Neural-network predictions for materials that may not exist (not first-principles results).

CuLuO3 (space group P212121, #19) | ML-r2SCAN+U | ZPE: 64.5 meV/atom
Rh5Ga8 (space group R3m) | ML-DFT-r2SCAN | ZPE: 28.9 meV/atom
Sn2ZrK2O7 (space group C2/c, #15) | ML-DFT-r2SCAN | ZPE: 60.1 meV/atom
Ga3Zn3Al3Se9SO2 (space group P1, #1) | ML-r2SCAN+rVV10 | ZPE: 40.6 meV/atom
HoNaS2 (space group R-3m, #166) | ML-DFT-r2SCAN | ZPE: 33.3 meV/atom
Mo2SnHfBa2O12 (space group P21/c, #14) | ML-r2SCAN+U | ZPE: 64.8 meV/atom
anhydrous potassium alum (space group C2/m, #12) | ML-DFT-r2SCAN | ZPE: 97 meV/atom
In5Ba4 (space group P63/mmc, #194) | ML-DFT-r2SCAN | ZPE: 14.0 meV/atom
CaMnS2 (space group P-4m2, #115) | ML-r2SCAN+rVV10 | ZPE: 36.6 meV/atom
Mg6Ca6Si2Ge21C3 (space group P3, #143) | ML-DFT-r2SCAN | ZPE: 40.4 meV/atom
Sr4Ca2B2MoS10 (space group P2/c, #13) | ML-r2SCAN+rVV10 | ZPE: 43.7 meV/atom
zinc(II) chloride (space group P-3, #147) | ML-r2SCAN+U+rVV10 | ZPE: 31.3 meV/atom
germanium ditelluride (space group I-42d, #122) | ML-r2SCAN+rVV10 | ZPE: 22.0 meV/atom
LaTlGeS4 (space group P21/m, #11) | ML-DFT-r2SCAN | ZPE: 33.0 meV/atom
BaSb8O14 (space group Pbam, #55) | ML-DFT-r2SCAN | ZPE: 56.5 meV/atom
VNi2Se4 (space group C2/m) | ML-DFT-r2SCAN | ZPE: 30.2 meV/atom
WTiCoO6 (space group P-31c, #163) | ML-r2SCAN+U | ZPE: 71.5 meV/atom
AlLa2N3O12 (space group P63, #173) | ML-DFT-r2SCAN | ZPE: 97 meV/atom
NiSn3P4O16 (space group Pm, #6) | ML-DFT-r2SCAN | ZPE: 88 meV/atom
Ca3GaO3As (space group P63/mmc, #194) | ML-DFT-r2SCAN | ZPE: 50.2 meV/atom
Zn2Pd2Ca3P4 (space group P-3m1, #164) | ML-DFT-r2SCAN | ZPE: 33.9 meV/atom
CrYb2O6 (space group C2/c, #15) | ML-r2SCAN+U | ZPE: 67.7 meV/atom
Ta2Pr3N6 (space group I4/mmm, #139) | ML-DFT-r2SCAN | ZPE: 57.6 meV/atom
NiBeLa2S6 (space group R-3, #148) | ML-r2SCAN+U | ZPE: 40.8 meV/atom